Estimated by a model fitted to DFT

Task: estimate the estimated hybrid DFT (HSE06) result for a complex of a Fe dopant on a Hf site and a Fe dopant on a Hf site in monoclinic hafnium oxide (remark: shallow levels aren't counted).
Answer: transition level above valence band (-2/-3) 3.69 eV

Task: estimate the estimated hybrid DFT (HSE06) result for a complex of a Sr dopant on a Si site and a Li dopant on a Zr site in zircon (ZrSiO₄) (remark: shallow levels aren't counted).
Answer: transition level above valence band (+1/0) 0.81 eV

Task: estimate the surrogate hybrid DFT (HSE06) result for Na on Zn's site next to Si on O's site in wurtzite ZnO (P63mc) (remark: shallow levels aren't counted).
Answer: transition level above valence band (+5/+3) 0.83 eV

Q: What does ML-estimated hybrid DFT (HSE06) give for a complex of a Zr dopant on a B site and a Fe dopant on a B site in h-boron nitride (remark: shallow levels aren't counted)?
A: The transition level above valence band (+1/0) is 2.18 eV.

Task: estimate the surrogate hybrid DFT (HSE06) result for a complex of the Cl interstitial and a Hf dopant on a Be site in wurtzite beryllium oxide (remark: shallow levels aren't counted).
Answer: transition level above valence band (+3/+2) 3.18 eV

Q: What does estimated hybrid DFT (HSE06) give for As on N's site next to a vacancy of Al in wurtzite AlN (P63mc) (remark: shallow levels aren't counted)?
A: The transition level above valence band (+1/0) is 2.29 eV.

Task: estimate the surrogate hybrid DFT (HSE06) result for Ni on Al's site next to Zn on Al's site in alpha-Al2O3 (R-3c) (remark: shallow levels aren't counted).
Answer: transition level above valence band (+2/+1) 0.21 eV

Task: estimate the ML-hybrid DFT (HSE06) result for a complex of a Zn dopant on a Si site and a Sr dopant on a Si site in α-quartz silica (P3₂21) (remark: shallow levels aren't counted).
Answer: transition level above valence band (+1/0) 1.08 eV

Q: What does ML-predicted hybrid DFT (HSE06) give for a complex of a Fe dopant on a Ga site and an As dopant on a Ga site in gallium nitride (remark: shallow levels aren't counted)?
A: The transition level above valence band (0/-1) is 2.91 eV.

Q: What does estimated hybrid DFT (HSE06) give for a complex of the Cu interstitial and a Se dopant on an O site in bixbyite indium oxide (remark: shallow levels aren't counted)?
A: The transition level above valence band (+7/+6) is 0.01 eV.

Task: estimate the ML-predicted hybrid DFT (HSE06) result for a complex of a P-site vacancy and a Sc dopant on an In site in indium phosphide (remark: shallow levels aren't counted).
Answer: transition level above valence band (+3/+1) 0.19 eV

Task: estimate the ML-estimated hybrid DFT (HSE06) result for a complex of the Na interstitial and a Mg dopant on a Ti site in rutile titanium dioxide (remark: shallow levels aren't counted).
Answer: transition level above valence band (+1/-1) 0.43 eV

Q: What does ML-hybrid DFT (HSE06) give for a complex of the N interstitial and an Au substitutional in carbon (Fd-3m) (remark: shallow levels aren't counted)?
A: The transition level above valence band (+1/0) is 0.85 eV.

Task: estimate the ML-hybrid DFT (HSE06) result for a complex of a Mo-site vacancy and a Ga dopant on a Mo site in 2H-molybdenum disulfide (remark: shallow levels aren't counted).
Answer: transition level above valence band (0/-1) 0.29 eV

Task: estimate the surrogate hybrid DFT (HSE06) result for a complex of a Be dopant on a Ti site and an Al dopant on a Ti site in antiferrodistortive strontium titanate (remark: shallow levels aren't counted).
Answer: transition level above valence band (+1/0) 0.57 eV

Task: estimate the ML-predicted hybrid DFT (HSE06) result for a complex of the C interstitial and a Sr dopant on a Mg site in magnesium oxide (remark: shallow levels aren't counted).
Answer: transition level above valence band (-1/-2) 5.26 eV